These calculated values have been blurred a little, so none is exact

monoclinic gallium oxide, germanium substituting for gallium next to germanium substituting for gallium | approximate HSE06 | binding energy (positive if they attract) (Fermi level at mid-gap) -0.28 eV
monoclinic zirconia [P21/c, No. 14], fluorine substituting for oxygen next to strontium substituting for zirconium | approximate HSE06 | binding energy (positive if they attract) (Fermi level at mid-gap) 0.78 eV
monoclinic hafnium oxide [P21/c, No. 14], magnesium substituting for hafnium next to scandium substituting for hafnium | approximate HSE06 | binding energy (positive if they attract) (Mg_Hf(-2) + Sc_Hf(-1) → Mg_Hf–Sc_Hf(-3)) -0.55 eV
hexagonal La2O3 [P-3m1], Sr on La's site next to a vacancy of O | approximate HSE06 | binding energy (positive if they attract) (Sr_La(-1) + v_O(0) → Sr_La–v_O(-1)) 0.28 eV